Within ML-HSEsol, Hg3TeO2 [#9] is found to have a density of 9.6 g/cm³.
ordered CuGa0.5Al0.5 [#123] was studied in ML-r²SCAN, where its daylight through a 10 nm film equals 11.7 %.
ScSb2 [Pnma] was studied in ML-r²SCAN, where its interband ε2 (0.75 eV) equals 30.3.
Within ML-r²SCAN+rVV10 shifted to the HSE06 gap, Rb3Ce2AcS6 [#12] is found to have an onset of direct absorption at 10 per μm of 5.61 eV.
Within ML-r²SCAN + spin-orbit coupling, Sr4Si4O11 [#6] is found to have a valence spin splitting of 0.00 meV.
Within ML-r²SCAN, Pd2Bi2O7 [#12] is found to have an estimated least direct gap slope with log volume of -0.29 eV.
Within ML-r²SCAN, DyCuNb2O8 [P-1] is found to have a mean sound speed of 3.54 km/s.
Within ML-r²SCAN, Y2Hf3ScGa4 [#2] is found to have a reflectance (633 nm) of 51.8 %.
Within ML-r²SCAN, ZnTi2Se4 [#227] is found to have a hydrostatic bulk modulus of 78 GPa.
BaLa2VO5 [#71] was studied in ML-r²SCAN+U shifted to the HSE06 gap, where its efficiency of an ideal solar cell 0.5 μm thick by direct absorption equals 22.6 %.
SrMg2Ti2O7 [#44] was studied in ML-r²SCAN, where its mean longitudinal polar phonon equals 73.9 meV.
BiScS3 [#11] was studied in ML-r²SCAN+rVV10 shifted to the HSE06 gap, where its onset of direct absorption at 1 per μm equals 2.39 eV.
Ba2MgIn2As4 [C2/m] was studied in ML-r²SCAN shifted to the HSE06 gap + spin-orbit coupling, where its onset of direct absorption at 10 per μm equals 1.80 eV.
Within ML-r²SCAN, Ra2Sn2O5 [#33] (at 300 K) is found to have a lattice thermal conductivity of 1.82 W/(m K).
Within ML-r²SCAN+rVV10, the interface between Sb(0001) and Y2SiO5(−111) (remark: this method failed a lab check) is found to have a contact angle of 68 degrees.
Within ML-r²SCAN, Nd6HfZn8Ga [R-3m] is found to have an absorption of a small sphere in water (400 to 700 nm) of 14.2 μm²/μm³.
LaRuZn2 [#62] was studied in ML-r²SCAN, where its magnetic moment equals 0.000 μB/atom.
Mn2Co9Sn2Au7 [Pmmm] was studied in ML-r²SCAN, where its interband ε2 (1.5 eV) equals 23.2.
Na2(NH3)4SO4 [P-421c] was studied in ML-r²SCAN+rVV10, where its longitudinal sound speed equals 4.98 km/s.
Within ML-r²SCAN, La2Pt4ZrP3 [#115] is found to have a lowest plasma frequency of 1.80 eV.
Within ML-r²SCAN shifted to the HSE06 gap + spin-orbit coupling, K2USe3O [Pbam] is found to have a Abbe number of 6.5.
Pm30MgN30S [R-3] was studied in ML-r²SCAN, where its transverse sound speed equals 3.41 km/s.
Within ML-r²SCAN, TiTaFe [#194] is found to have a permittivity at 633 nm (ε2) of 30.0.
Ca4Sb2O(001) on a La2O2Se(0001) substrate, fit 2 was studied in ML-r²SCAN+rVV10 with HSE06 band edges, where its conduction offset (film less substrate) equals -0.11 eV.